ML estimates for real and hypothetical materials (not first-principles results).

Formula, Symmetry, Method, High-frequency dielectric constant ε_∞
Al2Ca3P4, No. 58, ML-r²SCAN, 7.6
F7InSi, No. 4, ML-HSE, 2.2